Q: What does ML-DFT (r2SCAN) give for a crystalline TiVN2/a-ZrO2 stack, with 7 interfacial O atoms per nm² (remark: a learned potential made the glass; this method failed a lab check)?
A: The effective work function is 5.03 eV.

Task: estimate the ML-DFT (r2SCAN) result for an AlOs/a-ZrO2 stack (remark: a learned potential made the glass; this method failed a lab check).
Answer: effective work function 3.88 eV

Q: What does ML-DFT (r2SCAN) give for a largely disordered Pb3Ru/a-HfSiO4 stack (remark: a learned potential made the glass; this method failed a lab check)?
A: The effective work function is 4.24 eV.

Q: What does ML-DFT (r2SCAN) give for Ta3Ag on amorphous HfO2 with 2 O/nm² between them (remark: a learned potential made the glass; this method failed a lab check)?
A: The effective work function is 3.89 eV.